Neural-network predictions for real and hypothetical materials (not simulated directly).

an ML model of a learned potential run on silicon scandium oxynitride glass (Sc/(Si+Sc) = 0.02, N/(N+O) = 0.23) finished: mass per unit volume = 2.48 g/cm³
ML-r2SCAN meta-GGA run on O9Sb2SrTa2(105) slab (I4/mmm) finished: E_vac − E_VBM = 6.36 eV
ML-r²SCAN+U run on Cd2Cs2F12MnV (P-4m2) finished: average electron effective mass = 16.0 mₑ
ML-r2SCAN meta-GGA run on Zr3Ir on 6H-SiC(000-1) finished: specific interface energy γi = 0.59 J m⁻²
ML-r2SCAN meta-GGA run on Rh16Pt7Cu intermetallic (Fmmm) finished: electron-phonon resistivity at 300 K = 17.4 μΩ cm
ML-r²SCAN+rVV10 with HSE06 band edges run on Sb2Se3 (Pnma), N on Se's site, in the growth that favours it most (remark: further charges may be stable) finished: defect formation energy at mid-gap = 2.30 eV
ML-r2SCAN meta-GGA run on Pd3ZnSb (P21/m) finished: G-modulus = 29.0 GPa
ML-r2SCAN meta-GGA run on Mg2NiZn3 intermetallic (R3m) finished: predicted VBM–CBM gap = 0.00 eV
ML-r2SCAN meta-GGA run on bismuth (I4_1/amd), V_{Bi}^0, Bi-rich finished: formation enthalpy = 0.57 eV
ML-r2SCAN meta-GGA run on Ca3GaLaSr4Ti3(210) slab (Pnma) finished: electron work function = 2.75 eV
ML-r²SCAN+rVV10 with HSE06 band edges run on bismuth(01-12)/single-layer arsenene contact (remark: this method failed a lab check) finished: electron barrier height = 0.70 eV
ML-r²SCAN+rVV10 run on Rh(111) on HfN(001) (rock salt structure) (remark: this method failed a lab check) finished: ideal work of separation = 4.41 J m⁻²
ML-r2SCAN meta-GGA run on BC2CrFe3HfNb3 (P3m1) finished: G-modulus = 118 GPa
ML-r2SCAN meta-GGA run on ScAuO3 (Pbcm), (100) surface finished: E_vac − E_VBM = 6.31 eV
ML-r2SCAN meta-GGA run on titanium nickel germanide (TiNi9Ge2) (P-3m1) finished: electron-phonon resistivity at 300 K = 35.7 μΩ cm
ML-r²SCAN+rVV10 run on amorphous Ga10Sb8S82 (remark: a learned potential made the glass) finished: ΔE_form = -0.12 eV/atom